# ML estimates for real and hypothetical materials

Within ML-r2SCAN meta-GGA, the Ta₂C/Ga₂AsSb(001) contact is found to have an interface energy of 1.30 J/m².
the Co₂Si/Si(111) contact was studied in ML-r2SCAN meta-GGA, where its interface energy equals 0.48 J/m².